Estimates for ideal, clean interfaces

crystal  theory  remark  work of separation [J/m²]
SiC₂N₄(100) [Pn3̄m] deposited on NaBr(100) [Fm3̄m]  estimated r²SCAN+rVV10  -  0.3
Cu(100) [Fm3̄m] deposited on Os(0001) [P6₃/mmc]  estimated r²SCAN+rVV10  -  4.2
CuAl(101̄) [C2/m] deposited on Pd₂B(101) [Pnnm]  estimated r²SCAN+rVV10  -  3
Pm-3m KTaO3(110) on Pmc21 ScAlN2(010) [wurtzite (10-10)]  estimated r²SCAN+rVV10  -  1.5
Ti₃AlC(100) [Pm3̄m] deposited on SrS(100) [Fm3̄m]  estimated r²SCAN+rVV10  this method failed a lab check: work of separation  1.3
Nb₃Si₂(110) [P4/mbm] deposited on SrTe(100) [Fm3̄m]  estimated r²SCAN+rVV10  this method failed a lab check: work of separation  1.1
Fm-3m AcH2(110) on P-4m2 AlGaAs2(112) [zincblende (110)]  estimated r²SCAN+rVV10  this method failed a lab check: work of separation  1.4
SrHg(110) [Pm3̄m] deposited on Rh₂P(110) [Fm3̄m]  estimated r²SCAN+rVV10  -  2.6
La(111) [Fm3̄m] deposited on Sr₄As₂O(001) [I4/mmm]  estimated r²SCAN+rVV10  this method failed a lab check: work of separation  0.9
Cu₃Au(100) [Pm3̄m] deposited on Hf(0001) [P6₃/mmc]  estimated r²SCAN+rVV10  -  4.2
SrSn(111) [Cmcm] deposited on MgGeP₂(110) [I4̄2d]  estimated r²SCAN+rVV10  this method failed a lab check: work of separation  1.3
Mo₃Al₂C(100) [P4₁32] deposited on Mo₃Ga(110) [Pm3̄n]  estimated r²SCAN+rVV10  -  5
BaH₂(100) [Pnma] deposited on CaSnO₃(010) [Pnma]  estimated r²SCAN+rVV10  -  2.1
LaRh(010) [Cmcm] deposited on Pb(111) [Fm3̄m]  estimated r²SCAN+rVV10  -  1.5
YSi₂(101) [I4₁/amd] deposited on CuAl(101̄) [C2/m]  estimated r²SCAN+rVV10  -  2
MgAl₂Se₄(0001) [R3̄m] deposited on Tm₂O₂S(0001) [P3̄m1]  estimated r²SCAN+rVV10  -  0.4
VRh₃(100) [Pm3̄m] deposited on GdSb(100) [Fm3̄m]  estimated r²SCAN+rVV10  -  3.2
Ag(001)–SrSnO₃(001) (orthorhombic perovskite type) interface  estimated r²SCAN+rVV10  this method failed a lab check: a work of adhesion's change between two substrates  1.2
Nb₂B₃(010) [Cmcm] deposited on RbDyO₂(101̄4) [R3̄m]  estimated r²SCAN+rVV10  this method failed a lab check: work of separation  1.8
LaInO₃(100) [Pnma] deposited on Sr₂Nb₂O₇(010) [Cmc2₁]  estimated r²SCAN+rVV10  -  1.1
Pm-3m FeNi3(111) on P-6m2 MoP(0001)  estimated r²SCAN+rVV10  -  4.9
Nb₅Te₄(100) [I4/m] deposited on GeS(001) [Pnma]  estimated r²SCAN+rVV10  this method failed a lab check: work of separation  0.8
ScRh₃(100) [Pm3̄m] deposited on CaZrO₃(010) [Pnma]  estimated r²SCAN+rVV10  this method failed a lab check: work of separation  2.3
PtSn₂(110) [Fm3̄m] deposited on LaAlO₃(110) [Pm3̄m]  estimated r²SCAN+rVV10  this method failed a lab check: work of separation  0.8
AlB₂(101̄1) [P6/mmm] deposited on CuAl₂(110) [I4/mcm]  estimated r²SCAN+rVV10  -  2.1
TiTe₂(0001) [P3̄m1] deposited on MgPSe₃(0001) [R3̄]  estimated r²SCAN+rVV10  this method failed a lab check: work of separation  0.3
YGe(001) [Cmcm] deposited on MoSe₂(0001) [P6₃/mmc]  estimated r²SCAN+rVV10  this method failed a lab check: work of separation  0.7
Ti₂GaC(0001) [P6₃/mmc] deposited on SbI₃(011̄2) [R3̄]  estimated r²SCAN+rVV10  this method failed a lab check: work of separation  2.7
P-62m TaN(10-10) on P42/mnm CrO2(101)  estimated r²SCAN+rVV10  -  3.6
Zn(0001) [P6₃/mmc] deposited on Ca(100) [Fm3̄m]  estimated r²SCAN+rVV10  -  1.5
HoRh(110) [Pm3̄m] deposited on TaO₂(110) [P4₂/mnm]  estimated r²SCAN+rVV10  -  2.4
ZnAl₂S₄(100) [Fd3̄m] deposited on HfO₂(100) [Pca2₁]  estimated r²SCAN+rVV10  -  1.2